Within ML-r2SCAN, Co3 Hf4 Rh1 (R-3m, No. 166) is found to have an elastic stiffness constant C12 of 112 GPa.

Within ML-r2SCAN, Al6 Ca1 La5 (Immm, No. 71) is found to have an elastic stiffness constant C12 of 38 GPa.